Machine-learning estimates for possibly hypothetical materials:

[ML-r²SCAN] Ga₂₄La₆Sb₂₉ [P3̄m1]: ΔEf = -0.42 eV atom⁻¹
[ML-r²SCAN] Cs₂O₁₂PuTa₃ [R3̄m]: ΔEf = -2.81 eV atom⁻¹